Calculated results with some random noise added

Crystal; Case; Method; Binding energy for Ca_Hf(-2) + H_i(+1) → Ca_Hf–H_i(-1) [eV]
baddeleyite-type HfO2; Ca_Hf substitutional defect with interstitial H as its nearest neighbour; approximate HSE06; 0.83